Surrogate-model predictions

ML-estimated r2SCAN+rVV10 gives MgAg(110) on a Ti2O(10-10) substrate a work of separation of 2.7 J/m².